Right, the ML-estimated average atomic volume of Br2 Cu1 Li2 O4 S1 is 16.1 Å³ per atom.